Estimated by a model fitted to DFT

| Formula | Method | Remark | Result |
|---|---|---|---|
| Ca(001) on ThO2(111) (fluorite structure) | estimated r2SCAN+rVV10 | this method failed a lab check: a work of adhesion's change between two substrates | reversible work per unit area to separate the interface into two free surfaces 0.95 J m-2 |
| orthorhombic LaOS(111) with a cubic FeCo(110) overlayer | estimated r2SCAN+rVV10 | this method failed a lab check: work of separation | work per unit area to separate the interface into two free surfaces 1.35 J m-2 |